ML-r2SCAN gives NaSi2N3 in Imm2 a m<sub>e</sub>* of 0.50 m0.
ML-r²SCAN+rVV10 gives a Co (0001)/CoSi (110) stack (remark: this method failed a lab check) an interface separation energy of 3.74 J m-2.
ML-r2SCAN predicts that the (10-14) face of Bi<sub>3</sub>Mg<sub>3</sub>S in R-3 has an E<sub>surf</sub> of 0.30 J m-2.
ML-r²SCAN+rVV10 gives Ba2Cu2HfSe5 in C2/m (at 300 K) an isotopically pure lattice thermal conductivity of 1.51 W/m-K.
ML-r²SCAN+U and HSE06 gives Ac<sub>2</sub>CoHfO<sub>6</sub> in P2<sub>1</sub>/c a low-frequency dielectric constant of 25.1.
ML-r²SCAN+rVV10 gives a-Si<sub>0.52</sub>Hf<sub>0.25</sub>Sn<sub>0.23</sub>O<sub>0.8</sub>N<sub>0.8</sub> (remark: a learned potential made the glass) an E of 136 GPa.
ML-r²SCAN+rVV10 with HSE06 band edges gives single-layer HfSe<sub>2</sub> supported on NiTe<sub>2</sub> (remark: this method failed a lab check) an n-type barrier height of 0.25 eV.
ML-r2SCAN predicts that Ra2AmAsO6 in Fm-3m has a m<sub>e</sub>* of 3.2 m0.